1. monoclinic Ca4GaBi (space group C2/c): ML-r2SCAN bulk elastic modulus 27.9 GPa
2. Ce5Nb2V3Sb15 (space group C2/m): ML-r2SCAN+rVV10 bulk elastic modulus 76 GPa
3. KNaMn2Si4O12 (space group C2/m): ML-r2SCAN+U bulk elastic modulus 71 GPa
4. trigonal Y2Sb2S5 (space group P-3m1): ML-r2SCAN+rVV10 bulk elastic modulus 36.5 GPa